Estimated by a model fitted to DFT

* Cmcm Pd3S(001) on Pm-3m TmTl(100): surrogate r²SCAN+rVV10 work of separation 3.98 J/m²
* Pm-3m ScAl3(100)/Im-3m Li(111): surrogate r²SCAN+rVV10 work of separation 1.95 J/m²